tetragonal Na2O2Zn [I4/mmm, No. 139]; ML-DFT (r2SCAN); splitting between the lowest and second-lowest conduction bands: 3.75 eV